Surrogate-model predictions

When a Fe–H defect pair (Fe_{i}–H_{i}) in B4 ZnO is calculated with ML-predicted DFT-HSE06, the binding energy (positive if they attract) (Fe_i(+1) + H_i(+1) → Fe_i–H_i(+2)) is -0.35 eV.
When a Sc–W defect pair (Sc_{Zr}–W_{Zr}) in baddeleyite (ZrO2) is calculated with ML-estimated DFT-HSE06, the binding energy (positive if they attract) (Sc_Zr(-1) + W_Zr(0) → Sc_Zr–W_Zr(-1)) is 0.08 eV.
When a Ga–Mg defect pair (Ga_{Sr}–Mg_{Sr}) in antiferrodistortive SrTiO3 is calculated with estimated DFT-HSE06, the binding energy (positive if they attract) (between neutral defects) is -0.04 eV.
We ran ML-predicted DFT-HSE06 on a C–N defect pair (C_{i}–N_{i}) in wurtzite GaN and found that its binding energy (positive if they attract) (C_i(0) + N_i(0) → C_i–N_i(0)) is 2.25 eV.
We ran ML-predicted DFT-HSE06 on a Cd–Fe defect pair (Cd_{Ga}–Fe_{i}) in CuAu-I ordered InGaAs2 (ordered alloy structure) and found that its binding energy (positive if they attract) (Cd_Ga(-1) + Fe_i(+1) + h⁺ → Cd_Ga–Fe_i(+1)) is 0.44 eV.
We ran ML-estimated DFT-HSE06 on a Cr–Mn defect pair (Cr_{i}–Mn_{i}) in MgO (Fm-3m, cubic) and found that its binding energy (positive if they attract) (Cr_i(+1) + Mn_i(0) → Cr_i–Mn_i(+1)) is 0.8 eV.
We ran surrogate DFT-HSE06 on interstitial Co next to interstitial Mn in diamond cubic Si (Fd-3m) and found that its binding energy (positive if they attract) (Fermi level at mid-gap) is 0.08 eV.
When a Si–Li defect pair (Si_{Ga}–Li_{i}) in ZB GaAs is calculated with surrogate DFT-HSE06, the binding energy (positive if they attract) (Si_Ga(+1) + Li_i(+1) + 2 e⁻ → Si_Ga–Li_i(0)) is -0.13 eV.
We ran ML-estimated DFT-HSE06 on a Sb–N defect pair (Sb_{Sc}–N_{i}) in cubic Sc2O3 (Ia-3, cubic) and found that its binding energy (positive if they attract) (Sb_Sc(+2) + N_i(+1) → Sb_Sc–N_i(+3)) is -0.25 eV.
We ran ML-estimated DFT-HSE06 on a P–Sn defect pair (P_{N}–Sn_{Si}) in sinoite (Si2N2O) and found that its binding energy (positive if they attract) (P_N(+2) + Sn_Si(0) → P_N–Sn_Si(+2)) is 1.02 eV.
We ran surrogate DFT-HSE06 on Sc on Hf's site next to interstitial Be in HfO2 (Pca21) and found that its binding energy (positive if they attract) (Sc_Hf(0) + Be_i(+2) → Sc_Hf–Be_i(+2)) is 0.35 eV.
We ran surrogate DFT-HSE06 on a Mn–Ta defect pair (Mn_{Sn}–Ta_{Sn}) in α-SnO and found that its binding energy (positive if they attract) (Mn_Sn(-1) + Ta_Sn(+1) → Mn_Sn–Ta_Sn(0)) is 0.43 eV.
We ran estimated DFT-HSE06 on Mg on Al's site next to P on Al's site in wurtzite AlN (P63mc) and found that its binding energy (positive if they attract) (between neutral defects) is 3.68 eV.
We ran ML-estimated DFT-HSE06 on a Mn–C defect pair (Mn_{Al}–C_{i}) in corundum (Al2O3) and found that its binding energy (positive if they attract) (Mn_Al(-1) + C_i(-1) → Mn_Al–C_i(-2)) is 0.73 eV.
We ran surrogate DFT-HSE06 on a B–Zn defect pair (B_{Si}–Zn_{Si}) in alpha-quartz SiO2 (P3221, trigonal) and found that its binding energy (positive if they attract) (Fermi level at mid-gap) is -0.98 eV.
When Sb on Ge's site next to interstitial F in zinc-blende SiGe (F-43m) (an ordered alloy) is calculated with ML-estimated DFT-HSE06, the binding energy (positive if they attract) (between neutral defects) is 1.55 eV.